# Neural-network predictions for possibly hypothetical materials (not calculations)

| Crystal | Symmetry | Case | Theory | Remark | Result |
|---|---|---|---|---|---|
| copper mercury aluminum selenide CuHg₂AlSe₄ | I4̄, No. 82 | hydrogen interstitial (Hᵢ) | an ML model of the study of a defect (r²SCAN, against HSE06's band edges) | further charges may be stable | E_form (mid-gap Fermi level, growth conditions favoring the defect) 1.13 eV |
| lithium hafnium zirconium nitride Li₆Hf₂ZrN₆ | P3̄1m, No. 162 | vacant nitrogen site (VN), at the allowed chemical potentials that minimize its formation energy | ML-r²SCAN with HSE06 band edges | further charges may be stable | defect formation energy with EF halfway between the VBM and CBM 0.31 eV |
| ordered AgIn₀.₅Ga₀.₅TeSe | C2, No. 5 | hydrogen interstitial (Hᵢ) | an ML model of the study of a defect (r²SCAN+rVV10, against HSE06's band edges) | further charges may be stable | E_form (mid-gap Fermi level, growth conditions favoring the defect) 1.46 eV |
| ordered Hg₀.₂₅Zn₀.₇₅S | Pmn2₁, No. 31 | copper at the mercury position (CuHg) | an ML model of the study of a defect (r²SCAN, against HSE06's band edges, with one trapped carrier's self-interaction removed) | further charges may be stable | E_form (mid-gap Fermi level, growth conditions favoring the defect) 0.23 eV |
| Ga₄AlCs₃Sb₁₂As₂ | Pnma, No. 62 | antisite antimony on the cesium sublattice (SbCs), at the allowed chemical potentials that minimize its formation energy | ML-r²SCAN+rVV10 with HSE06 band edges | further charges may be stable | defect formation energy with EF halfway between the VBM and CBM 1.17 eV |
| tantalum calcium sulfide Ta₂Ca₃S₈ | Pbam, No. 55 | interstitial sulfur (Sᵢ), at the allowed chemical potentials that minimize its formation energy | ML-r²SCAN with HSE06 band edges | further charges may be stable | defect formation energy with EF halfway between the VBM and CBM 0.66 eV |
| silicon(IV) selenide (SiSe₂) | Ibam, No. 72 | thallium at the silicon position (TlSi), at the allowed chemical potentials that minimize its formation energy | ML-r²SCAN+rVV10 with HSE06 band edges | further charges may be stable | defect formation energy with EF halfway between the VBM and CBM 1.45 eV |
| CdGe2O5 | P-1 | interstitial O, in the growth that favours it most | ML-r²SCAN with HSE06 band edges | further charges may be stable | defect formation energy with EF halfway between the VBM and CBM 3.21 eV |
| Hf₂N₂S | P3̄m1, No. 164 | silicon at the hafnium position (SiHf), at the allowed chemical potentials that minimize its formation energy | ML-r²SCAN with HSE06 band edges | further charges may be stable | defect formation energy with EF halfway between the VBM and CBM 2.31 eV |
| SnHf₇Y₁₄SrO₃₇ | P3̄m1, No. 164 | interstitial yttrium (Yᵢ), at the allowed chemical potentials that minimize its formation energy | ML-r²SCAN with HSE06 band edges | further charges may be stable | defect formation energy with EF halfway between the VBM and CBM 4.37 eV |
| sodium tantalum oxide Na₅TaO₅ | C2/m, No. 12 | fluorine at the oxygen position (FO), at the allowed chemical potentials that minimize its formation energy | ML-r²SCAN with HSE06 band edges | further charges may be stable | defect formation energy with EF halfway between the VBM and CBM -0.70 eV |
| Na₂PO₃Br | C2/c, No. 15 | interstitial bromine (Brᵢ), at the allowed chemical potentials that minimize its formation energy | ML-r²SCAN with HSE06 band edges | further charges may be stable | defect formation energy with EF halfway between the VBM and CBM 2.03 eV |
| zinc beryllium telluride ZnBeTe₂ | Pmc2₁, No. 26 | lithium interstitial (Liᵢ) | an ML model of the study of a defect (r²SCAN, against HSE06's band edges) | further charges may be stable | E_form (mid-gap Fermi level, growth conditions favoring the defect) 1.31 eV |
| Cu₃Sr₃Ba₆Sb₃P₂ | P321, No. 150 | arsenic at the antimony position (AsSb), at the allowed chemical potentials that minimize its formation energy | ML-r²SCAN+rVV10 with HSE06 band edges | further charges may be stable | defect formation energy with EF halfway between the VBM and CBM 0.18 eV |
| sodium silver plutonium sulfide NaAgPuS₃ | P2₁/m, No. 11 | hydrogen interstitial (Hᵢ) | an ML model of the study of a defect (r²SCAN+rVV10, against HSE06's band edges) | further charges may be stable | E_form (mid-gap Fermi level, growth conditions favoring the defect) 0.87 eV |
| Ga₂BeSiP₄ | I4̄, No. 82 | gold at the silicon position (AuSi), at the allowed chemical potentials that minimize its formation energy | ML-r²SCAN+rVV10 with HSE06 band edges | further charges may be stable | defect formation energy with EF halfway between the VBM and CBM 1.98 eV |
| Zn2SiO4 | I-42d | interstitial Mg | an ML model of the study of a defect (r²SCAN, against HSE06's band edges) | further charges may be stable | E_form (mid-gap Fermi level, growth conditions favoring the defect) 1.42 eV |
| ordered CdSe₀.₂₅S₀.₇₅ | Pmn2₁, No. 31 | hydrogen interstitial (Hᵢ) | an ML model of the study of a defect (r²SCAN, against HSE06's band edges) | further charges may be stable | E_form (mid-gap Fermi level, growth conditions favoring the defect) 1.20 eV |
| calcium tin oxide Ca₃SnO | Pm3̄m, No. 221 | erbium at the calcium position (ErCa), at the allowed chemical potentials that minimize its formation energy | ML-r²SCAN with HSE06 band edges | further charges may be stable | defect formation energy with EF halfway between the VBM and CBM 0.20 eV |
| Hg₂CuBSe₄ | I4̄2m, No. 121 | gallium at the copper position (GaCu), at the allowed chemical potentials that minimize its formation energy | ML-r²SCAN+rVV10 with HSE06 band edges | further charges may be stable | defect formation energy with EF halfway between the VBM and CBM 0.53 eV |
| strontium hafnium oxide Sr₆HfO₈ | Fm3̄m, No. 225 | niobium at the hafnium position (NbHf), at the allowed chemical potentials that minimize its formation energy | ML-r²SCAN with HSE06 band edges | further charges may be stable | defect formation energy with EF halfway between the VBM and CBM -0.54 eV |
| BeZnSi2As4 | I-4 | Zn on Be's site, in the growth that favours it most | ML-r²SCAN with HSE06 band edges | further charges may be stable | defect formation energy with EF halfway between the VBM and CBM -0.02 eV |
| bismuth iridium selenide BiIrSe | P2₁3, No. 198 | phosphorus at the selenium position (PSe), at the allowed chemical potentials that minimize its formation energy | ML-r²SCAN with HSE06 band edges | further charges may be stable | defect formation energy with EF halfway between the VBM and CBM 0.87 eV |
| Cd₂Al₅Zr₂C₃N₅ | P1̄, No. 2 | gold at the zirconium position (AuZr), at the allowed chemical potentials that minimize its formation energy | ML-r²SCAN with HSE06 band edges | further charges may be stable | defect formation energy with EF halfway between the VBM and CBM 5.04 eV |
| lanthanum zinc sulfide La₂ZnS₄ | Pnma, No. 62 | interstitial lanthanum (Laᵢ), at the allowed chemical potentials that minimize its formation energy | ML-r²SCAN with HSE06 band edges | further charges may be stable | defect formation energy with EF halfway between the VBM and CBM 0.74 eV |
| FeSi₂Se | Pbca, No. 61 | vacant iron site (VFe), at the allowed chemical potentials that minimize its formation energy | ML-r²SCAN+rVV10 with HSE06 band edges | further charges may be stable | defect formation energy with EF halfway between the VBM and CBM 1.97 eV |
| MoLaSbO₆ | P2₁/c, No. 14 | tellurium at the antimony position (TeSb) | an ML model of the study of a defect (r²SCAN, against HSE06's band edges) | further charges may be stable | E_form (mid-gap Fermi level, growth conditions favoring the defect) 0.54 eV |
| cobalt triphosphide (CoP₃) | Im3̄, No. 204 | copper at the phosphorus position (CuP), at the allowed chemical potentials that minimize its formation energy | ML-r²SCAN with HSE06 band edges | further charges may be stable | defect formation energy with EF halfway between the VBM and CBM 1.66 eV |
| Rb4V2O7 | P-3m1 | Cu on Rb's site | an ML model of the study of a defect (r²SCAN, against HSE06's band edges) | further charges may be stable | E_form (mid-gap Fermi level, growth conditions favoring the defect) 1.05 eV |
| ordered Na₁.₅Li₀.₅HfS₃ | C2/m, No. 12 | terbium at the hafnium position (TbHf) | an ML model of the study of a defect (r²SCAN, against HSE06's band edges, with one trapped carrier's self-interaction removed) | further charges may be stable | E_form (mid-gap Fermi level, growth conditions favoring the defect) 0.17 eV |
| In₂MoO₁₀Te₂ | P2₁/c, No. 14 | cobalt at the oxygen position (CoO), at the allowed chemical potentials that minimize its formation energy | ML-r²SCAN+rVV10 with HSE06 band edges | further charges may be stable | defect formation energy with EF halfway between the VBM and CBM 2.32 eV |
| zinc gallium oxide (ZnGa₂O₄) | Fd3̄m, No. 227 | interstitial oxygen (Oᵢ), at the allowed chemical potentials that minimize its formation energy | ML-r²SCAN with HSE06 band edges | further charges may be stable | defect formation energy with EF halfway between the VBM and CBM 3.62 eV |